Estimates, from a fitted model

ML-estimated bandgap [eV]:
InAg1.75Al0.79Sb4.96Se11 1.2
Ge0.4Te0.6 1.0
orthorhombic HNaO3S [No. 19] 6.5
Ca3.8Dy0.2Sb3 0.9
Sb1.92Nb0.08PbO6 3.5
tetragonal Ba3InS3.95O0.05Cl [No. 140] 3.5
Ni0.6Fe0.4O 2.7
Ca2Dy2O10Zn5 3.7